Neural-network predictions for possibly hypothetical materials:

The (001) face of K3Ag3Sb2Se8 in P1, No. 1 was studied in ML-r2SCAN+rVV10, where its surface energy equals 0.3 J/m2.
CaIn2Te4 in Pnma, No. 62 was studied in ML-r2SCAN and r2SCAN+rVV10, where its electronic permittivity equals 10.
The (111) face of SbGe7 in Fm-3m, No. 225 was studied in ML-RPBE, where its adsorption energy of CO by RPBE equals -0.3 eV.
Within ML-r2SCAN+rVV10, the (22-3) face of YScI6 in C2, No. 5 is found to have a surface energy of 0.2 J/m2.
a-Zr0.84Sr0.09P0.07O1.945 was studied in ML-r²SCAN (remark: a learned potential made the glass), where its static dielectric constant equals 21.
Within ML-r2SCAN with HSE06 band edges, a nitrogen interstitial in chalcopyrite ZnGeN2 (remark: further charges may be stable) is found to have a transition level above valence band (+1/0) of 2.0 eV.
ordered CsAl1.5In3Ga1.5Re3Si3 in C2221, No. 20 was studied in ML-r²SCAN, where its electron effective mass equals 0.7 m_e.
P-3m1 Ta2C(0001) on P63mc CdS(10-10) was studied in ML-r2SCAN+rVV10 with HSE06 band edges (remark: this method failed a lab check), where its electron barrier equals 0.1 eV.
Al on Sn's site in Zn2SnO4 in Imma was studied in ML-r2SCAN with HSE06 band edges (remark: further charges may be stable), where its transition level above valence band (0/-1) equals 0.8 eV.
HgSiSe3 in C2221, No. 20 was studied in ML-r2SCAN+rVV10, where its electron effective mass equals 0.22 m_e.
A selenium interstitial in Be3SeS2 in Cc, No. 9 was studied in ML-r2SCAN with HSE06 band edges (remark: further charges may be stable), where its transition level above valence band (+1/0) equals 0.8 eV.
Within ML-r2SCAN+rVV10, AlHf4Te8 in R-3m, No. 166 is found to have a plasma frequency of 2.6 eV.
The (010) face of BaNi2S4 in P21/m, No. 11 was studied in ML-RPBE, where its adsorption energy of O by RPBE equals 1.1 eV.
Within ML-r2SCAN+U, MgFe4MoP6O24 in P21/c (at 300 K) is found to have an isotopically pure lattice thermal conductivity of 3.0 W/(m K).
Within ML-r2SCAN with HSE06 band edges, a molybdenum-on-magnesium substitution in Ca2MgWO6 in P21/c, No. 14 (remark: further charges may be stable) is found to have a transition level above valence band (+1/0) of 4.2 eV.
Within ML-HSE06, ZrTe2S6 in C2/m is found to have an estimated band gap of 1.4 eV.